Rough figures, taken from calculations and perturbed at random

Calculations on a vacancy of C next to a vacancy of Si in 4H-SiC [P63mc] with approximate HSE06 yield a transition level for 0/-1 relative to the VBM of 1.83 eV.
With approximate HSE06, we obtain for the Li_Zn-Zn_Ga pair in InGaZnO4 [P2/m] (an ordered alloy) a depth of the -1/-2 level below the CBM of 1.03 eV.